the tantalum monoboride (110) surface in No. 63 was studied in ML-DFT (r2SCAN), where its work function equals 3.89 eV.